Machine-learning estimates, not calculations

We ran surrogate r2SCAN+rVV10 on HfB2(0001) [P6/mmm] covered by HfC(100) [Fm-3m] and found that its work of separation is 4 J/m². We ran surrogate r2SCAN+rVV10 on YF3(010) [Pnma] covered by Ga2Te5(101) [I4/m] and found that its work of separation is 0.2 J/m². We ran surrogate r2SCAN+rVV10 on TiO2(101) [P4_2/mnm] covered by TlBiS2(10-14) [R-3m] and found that its work of separation is 0.8 J/m². We ran surrogate r2SCAN+rVV10 on AlF3(10-11) [R-3c] covered by NaNO3(0001) [R-3c] and found that its work of separation is 1 J/m². We ran surrogate r2SCAN+rVV10 on Ga4GeO8(001) [C2/m] covered by ZnTe(100) [F-43m] and found that its work of separation is 0.7 J/m². When V2AlC(0001) [P6_3/mmc] covered by IrSi(010) [Pnma] is calculated with surrogate r2SCAN+rVV10, the work of separation is 5 J/m². When Bi2TeO6(010) [Cmce] covered by PrSF(001) [P4/nmm] is calculated with surrogate r2SCAN+rVV10, the work of separation is 1.2 J/m². When VP(10-10) [P6_3/mmc] covered by Nb3Au(110) [Pm-3n] is calculated with surrogate r2SCAN+rVV10, the work of separation is 3.7 J/m².